At the ML-r²SCAN level, Ba3(BO3)As (P63/mmc) shows an electronic permittivity of 4.89.

According to ML-r²SCAN, Ga8(WO)(O2)7 (R3) has an electronic permittivity by r2SCAN of 4.20.

According to ML-r2SCAN and r2SCAN+rVV10, W2MoSe6 (P-6m2) has an electronic permittivity of 11.7.

According to ML-HSE, LiIn3SiGe3F12 (P21/m) has an electronic permittivity of 3.24.

According to ML-r²SCAN, SrSbS2F (Pca21) has an electronic permittivity by r2SCAN of 7.05.

According to ML-HSE, Cu3GeSi2O9 (P21/m) has an electronic permittivity of 3.04.

According to ML-HSE, SrSnSb2 (I-42d) has an electronic permittivity of 12.5.

According to ML-r²SCAN, TiGeRuO6 (Pc) has an electronic permittivity of 8.01.

At the ML-r²SCAN level, AgSc5Se8 (P42/mnm) shows an electronic permittivity by r2SCAN of 8.4.

According to ML-r2SCAN+U and HSE06, LaIrO3 (Pm-3m) has an electronic permittivity of 7.14.

According to ML-r²SCAN, Ba3ReO5Cl2 (Cmcm) has an electronic permittivity by r2SCAN of 3.40.

At the ML-HSE level, GaPON2 (R-3m) shows an electronic permittivity of 4.12.

At the ML-r²SCAN level, BaSe (Fm-3m) shows an electronic permittivity by r2SCAN of 4.75.

According to ML-r²SCAN, Cs2Np2O7 (P-31m) has an electronic permittivity by r2SCAN of 4.22.

At the ML-HSE level, Y8Sc7InO24 (P-1) shows an electronic permittivity of 4.01.

At the ML-r²SCAN level, CaLa2Te3Se (P3c1) shows an electronic permittivity of 7.23.